A fitted model's guesses for known or invented materials (not calculations):

ML-r2SCAN+rVV10 with HSE06 band edges gives hexagonal zinc oxide (101̄0) covered by PbFCl-type lanthanum fluorosulfide (001) a valence offset (film less substrate) of 0.40 eV.

ML-HSE06 with spin–orbit coupling gives the junction between In₀.₁₈₇₅Al₀.₁₂₅Ga₀.₆₈₇₅As₀.₅P₀.₅ and In₀.₅Ga₀.₅As₀.₅P₀.₅, strained to In₀.₈₇₅Ga₀.₁₂₅P (001) (remark: this method failed a lab check) an electron barrier from the first layer into the second of -0.24 eV.

ML-r2SCAN predicts that melt-quenched amorphous Si₃₃.₆Al₄.₂O₃₉.₈N₂₂.₄ (remark: a learned potential made the glass) has a formation energy of -2.15 eV/atom.

ML-r2SCAN predicts that a neutral S vacancy defect (Vac_S) in Sr₅In₄Te₄S₇ [No. 44] (S-rich) has a formation energy of 2.11 eV.

ML-r2SCAN+U gives NaDyAg6O8 [Pmmn] a bulk modulus of 103 GPa.

ML-HSE06 predicts that lutetium scandate (LuScO₃) [No. 62] has an electronic permittivity of 4.07.

ML-r2SCAN gives U₂O₂F₃ [No. 15] a mean linear thermal expansion at 300 K of 9.3 ppm/K.

ML-r2SCAN+rVV10 gives CeYMn2PdSe5 [P63/m] a formation energy of -1.40 eV/atom.

ML-HSE06 gives AsGaI₂Br₂ [No. 5] a predicted band gap of 2.69 eV.

ML-HSE06 with spin–orbit coupling predicts that the junction between InAs₁₋ₓPₓ (x = 0.4375) and AlAs₁₋ₓSbₓ (x = 0.4375), strained to In₀.₅₆₂₅Al₀.₄₃₇₅P (001) (remark: this method failed a lab check) has a hole barrier from the first layer into the second of -0.06 eV.

ML-r2SCAN+rVV10 gives melt-quenched amorphous silicon boron germanium oxide (Si₀.₆₅B₀.₂₉Ge₀.₀₆O₁.₈₅₅) (remark: a learned potential made the glass) a formation energy of -2.78 eV/atom.

ML-r2SCAN+rVV10 gives a (101̄) slab of NaGeNbO₅ [No. 14] a surface energy of 1.18 J/m2.

an ML model of a dielectric-dependent hybrid with spin–orbit coupling predicts that BaSn0.5Ti0.5O3/BaSnO3 on BaSn0.5Ti0.5O3(001) (remark: this method failed a lab check) has an electron barrier from the first layer into the second of -1.91 eV.

an ML model of the study of adsorption in HSE06 (starting from r2SCAN's structures) predicts that a (101̄1) slab of KAl₁₁O₁₇ [No. 194] has an adsorption energy of F by HSE06 of -0.78 eV.

an ML model of the study of adsorption in HSE06+D4 (starting from r2SCAN+rVV10's structures) gives a (001) slab of La₅Sn₂Te₂ [No. 64] an adsorption energy of S by HSE06+D4 of -3.67 eV.

ML-HSE06 predicts that KAgSe [No. 8] has an electronic permittivity of 4.66.